Output of a DFT surrogate:

GaPd<sub>6</sub>Ba<sub>2</sub>P (space group No. 166)
functional: ML-r2SCAN meta-GGA
R at the reflectance dip: 45.2 %

CaMgN (space group Cmcm)
functional: ML-r²SCAN+rVV10
R at the reflectance dip: 8.8 %

Zn<sub>3</sub>Ir<sub>2</sub>Ti<sub>4</sub> (space group No. 12)
functional: ML-r2SCAN meta-GGA
R at the reflectance dip: 45.7 %

Al<sub>6</sub>PtSc<sub>2</sub>Si<sub>4</sub> (space group No. 166)
functional: ML-r2SCAN meta-GGA
R at the reflectance dip: 45.2 %

Y5MgBa6 (space group Immm)
functional: ML-r2SCAN meta-GGA
R at the reflectance dip: 48.3 %

Pt<sub>4</sub>Sr<sub>3</sub>As<sub>2</sub> (space group No. 12)
functional: ML-r2SCAN meta-GGA
R at the reflectance dip: 39.5 %

Pt<sub>4</sub>BaGe<sub>4</sub> (space group No. 87)
functional: ML-r2SCAN meta-GGA
R at the reflectance dip: 46.2 %

C<sub>2</sub>IrPdCu<sub>2</sub>Y<sub>2</sub> (space group No. 115)
functional: ML-r2SCAN meta-GGA
R at the reflectance dip: 42.5 %

ZnCaSc<sub>2</sub> (space group No. 99)
functional: ML-r2SCAN meta-GGA
R at the reflectance dip: 45.1 %

Al<sub>8</sub>Mg<sub>3</sub>Y (space group No. 156)
functional: ML-r2SCAN meta-GGA
R at the reflectance dip: 71.6 %

Al<sub>4</sub>Ta<sub>12</sub>K<sub>2</sub>Se<sub>4</sub>S<sub>7</sub> (space group No. 139)
functional: ML-r2SCAN meta-GGA
R at the reflectance dip: 31.9 %

Pt<sub>3</sub>IrGaY<sub>8</sub> (space group No. 166)
functional: ML-r²SCAN+rVV10
R at the reflectance dip: 37.2 %

Zr2RuPt (space group I4/mmm)
functional: ML-r2SCAN meta-GGA
R at the reflectance dip: 44.5 %

MgFe3As2 (space group Pm-3m)
functional: ML-r2SCAN meta-GGA
R at the reflectance dip: 42.6 %

SiEuGe<sub>2</sub> (space group No. 62)
functional: ML-r2SCAN meta-GGA
R at the reflectance dip: 45.6 %

Zn<sub>3</sub>RuCa<sub>4</sub> (space group No. 123)
functional: ML-r2SCAN meta-GGA
R at the reflectance dip: 49.1 %

Ca3Pd2Al7 (space group Cmmm)
functional: ML-r2SCAN meta-GGA
R at the reflectance dip: 52.2 %

Ru<sub>4</sub>Ta<sub>3</sub>Ti (space group No. 47)
functional: ML-r2SCAN meta-GGA
R at the reflectance dip: 47.4 %

PdLaSi<sub>2</sub> (space group No. 63)
functional: ML-r2SCAN meta-GGA
R at the reflectance dip: 44.3 %

Cu<sub>3</sub>Sc (space group No. 139)
functional: ML-r2SCAN meta-GGA
R at the reflectance dip: 40.6 %

PtCu<sub>2</sub>Mo (space group No. 139)
functional: ML-r2SCAN meta-GGA
R at the reflectance dip: 56.2 %

Rh<sub>3</sub>YP (space group No. 107)
functional: ML-r2SCAN meta-GGA
R at the reflectance dip: 53.0 %

AuAg<sub>5</sub>Mg<sub>2</sub> (space group No. 47)
functional: ML-r2SCAN meta-GGA
R at the reflectance dip: 53.0 %

NbRh<sub>2</sub>Y (space group No. 123)
functional: ML-r2SCAN meta-GGA
R at the reflectance dip: 48.0 %

Ru<sub>2</sub>SrSe<sub>3</sub> (space group No. 71)
functional: ML-r2SCAN meta-GGA
R at the reflectance dip: 35.1 %

CaPtGe3 (space group I4mm)
functional: ML-r2SCAN meta-GGA
R at the reflectance dip: 47.9 %

SnRhMn (space group No. 194)
functional: ML-r2SCAN meta-GGA
R at the reflectance dip: 40.7 %

Ni<sub>5</sub>S<sub>2</sub>BiAg<sub>2</sub> (space group No. 127)
functional: ML-r2SCAN meta-GGA
R at the reflectance dip: 41.8 %

Cu<sub>3</sub>CoLa<sub>2</sub> (space group No. 69)
functional: ML-r2SCAN meta-GGA
R at the reflectance dip: 51.9 %

TiAs<sub>2</sub> (titanium diarsenide) (space group No. 12)
functional: ML-r2SCAN meta-GGA
R at the reflectance dip: 49.8 %

NiZr<sub>4</sub>F<sub>5</sub> (space group No. 123)
functional: ML-r2SCAN meta-GGA
R at the reflectance dip: 32.1 %

Ir<sub>3</sub>RhNi<sub>2</sub> (space group No. 15)
functional: ML-r2SCAN meta-GGA
R at the reflectance dip: 71.1 %